Approximate values from a learned model.

When hexagonal Tm(0001) on a hexagonal GaN(0001)A substrate is calculated with ML-r²SCAN+rVV10 with HSE06 band edges (remark: this method failed a lab check; 4f levels left out), the n-type barrier height is 1.41 eV.